{"compound": "InNbS2", "space_group": "R-3m, rhombohedral", "method": "ML-r2SCAN", "imaginary part of the interband dielectric function at 1 eV": 21.3}
{"compound": "CoMo2Ta6", "space_group": "C2/m, monoclinic", "method": "ML-r2SCAN", "imaginary part of the interband dielectric function at 1 eV": 50.4}
{"compound": "Ca2PtZn2", "space_group": "C2/m, monoclinic", "method": "ML-r2SCAN", "imaginary part of the interband dielectric function at 1 eV": 31.7}
{"compound": "CaCuFeSn2", "space_group": "I-4m2, tetragonal", "method": "ML-r2SCAN", "imaginary part of the interband dielectric function at 1 eV": 22.0}
{"compound": "Bi2CHf6", "space_group": "Fm-3m, cubic", "method": "ML-r2SCAN", "imaginary part of the interband dielectric function at 1 eV": 36.6}
{"compound": "BCuRe", "space_group": "Pnma, orthorhombic", "method": "ML-r2SCAN", "imaginary part of the interband dielectric function at 1 eV": 31.1}
{"compound": "BaIr2Zn2", "space_group": "I4/mmm, tetragonal", "method": "ML-r2SCAN", "imaginary part of the interband dielectric function at 1 eV": 19.9}
{"compound": "LaScNi2Mg2", "space_group": "P-3m1", "method": "ML-r2SCAN", "imaginary part of the interband dielectric function at 1 eV": 34.8}
{"compound": "ZrScNb4In2C2", "space_group": "Pmm2", "method": "ML-r2SCAN", "imaginary part of the interband dielectric function at 1 eV": 31.2}
{"compound": "CoGa2Zr2", "space_group": "C2/m, monoclinic", "method": "ML-r²SCAN+rVV10", "imaginary part of the interband dielectric function at 1 eV": 36.2}
{"compound": "Ti5Zn", "space_group": "Cmmm", "method": "ML-r2SCAN", "imaginary part of the interband dielectric function at 1 eV": 42.6}
{"compound": "Pt9Ta6V4Zn17", "space_group": "P3m1, trigonal", "method": "ML-r2SCAN", "imaginary part of the interband dielectric function at 1 eV": 34.7}
{"compound": "CuLa2Ru", "space_group": "P2_1/m, monoclinic", "method": "ML-r2SCAN", "imaginary part of the interband dielectric function at 1 eV": 34.7}
{"compound": "Ca4IrSr2Te5", "space_group": "P6_3/mmc, hexagonal", "method": "ML-r2SCAN", "imaginary part of the interband dielectric function at 1 eV": 1.67}
{"compound": "ScCoFeSn", "space_group": "P-42m", "method": "ML-r2SCAN", "imaginary part of the interband dielectric function at 1 eV": 28.5}
{"compound": "Al2Au10Ba", "space_group": "P-6c2, hexagonal", "method": "ML-r2SCAN", "imaginary part of the interband dielectric function at 1 eV": 51.8}
{"compound": "ScTi2N3", "space_group": "C2/m", "method": "ML-r2SCAN", "imaginary part of the interband dielectric function at 1 eV": 10.8}
{"compound": "Au2P4Sr3Zn2", "space_group": "P-3m1, trigonal", "method": "ML-r2SCAN", "imaginary part of the interband dielectric function at 1 eV": 3.29}
{"compound": "Mg3Zn3Al8", "space_group": "Immm", "method": "ML-r2SCAN", "imaginary part of the interband dielectric function at 1 eV": 66}
{"compound": "Ag2AuY2", "space_group": "P4/mbm, tetragonal", "method": "ML-r2SCAN", "imaginary part of the interband dielectric function at 1 eV": 32.1}
{"compound": "BiIr2O2P2Y", "space_group": "P4mm, tetragonal", "method": "ML-r2SCAN", "imaginary part of the interband dielectric function at 1 eV": 6.3}
{"compound": "Cu5GeZn", "space_group": "Cmmm, orthorhombic", "method": "ML-r2SCAN", "imaginary part of the interband dielectric function at 1 eV": 33.7}
{"compound": "In4Sn3Sr4Y10", "space_group": "P-62m, hexagonal", "method": "ML-r2SCAN", "imaginary part of the interband dielectric function at 1 eV": 27.9}
{"compound": "GaRu3Ti4", "space_group": "R-3m, rhombohedral", "method": "ML-r2SCAN", "imaginary part of the interband dielectric function at 1 eV": 34.9}
{"compound": "B6FeTi2", "space_group": "P6/mmm, hexagonal", "method": "ML-r2SCAN", "imaginary part of the interband dielectric function at 1 eV": 35.2}
{"compound": "InRh2SiSr", "space_group": "P4/nmm, tetragonal", "method": "ML-r2SCAN", "imaginary part of the interband dielectric function at 1 eV": 37.7}
{"compound": "AgCu3", "space_group": "I4/mmm, tetragonal", "method": "ML-r2SCAN", "imaginary part of the interband dielectric function at 1 eV": 1.45}
{"compound": "BaCu3", "space_group": "R-3m, rhombohedral", "method": "ML-r2SCAN", "imaginary part of the interband dielectric function at 1 eV": 29.4}
{"compound": "CoGa2Hf", "space_group": "P4/mmm, tetragonal", "method": "ML-r2SCAN", "imaginary part of the interband dielectric function at 1 eV": 31.0}
{"compound": "Ga13Sb39Pt16", "space_group": "C2/m", "method": "ML-r2SCAN", "imaginary part of the interband dielectric function at 1 eV": 21.7}
{"compound": "InMn7N2", "space_group": "P4/mmm, tetragonal", "method": "ML-r²SCAN+rVV10", "imaginary part of the interband dielectric function at 1 eV": 23.2}
{"compound": "CoGe12Zn2", "space_group": "Cm, monoclinic", "method": "ML-r2SCAN", "imaginary part of the interband dielectric function at 1 eV": 12.5}